Compound & Space group & Method & Total DOS at the Fermi energy calculated with SOC [per eV per atom] \\
\hline
Ag11Cu3Ga2Al12 & Pccm & ML-r2SCAN & 0.25 \\